According to ML-r²SCAN, the LiCa4YMg2S8(20-3) surface [C2/m, no. 12] has a r²SCAN adsorption energy of O of 1.41 eV.

According to an ML model of the study of adsorption in HSE06 (starting from r²SCAN's structures), the (01-12) facet of RbHf4S8 (rubidium hafnium sulfide) [R-3m, no. 166] has a HSE06-calculated hydrogen adsorption energy ΔE_H of 0.17 eV.

According to ML-r²SCAN, the (11-2) facet of Ta2Mo2O3 (tantalum molybdenum oxide) [C2/m, no. 12] has a r²SCAN adsorption energy of H of -0.82 eV.

According to ML-RPBE, the (311) facet of Ra2ScAmO6 (radium scandium americium oxide) [Fm-3m, no. 225] has a ΔE_O (RPBE) of 1.74 eV.

According to ML-RPBE, the (22-1) facet of YScPa2Ge4 (yttrium scandium protactinium germanide) [C2, no. 5] has a ΔE_N (RPBE) of -1.38 eV.

At the ML-r²SCAN level, the (110) facet of CaIrP (calcium iridium phosphide) [I4_1md, no. 109] shows a r²SCAN adsorption energy of H of -0.78 eV.

According to ML-RPBE, the (0001) facet of CuZnZr4As3 (copper zinc zirconium arsenide) [P3m1, no. 156] has a CO adsorption energy (RPBE) of -1.14 eV.

According to ML-RPBE, the (0001) facet of MoCu6Ge (molybdenum copper germanide) [P-6m2, no. 187] has a ΔE_S (RPBE) of -1.53 eV.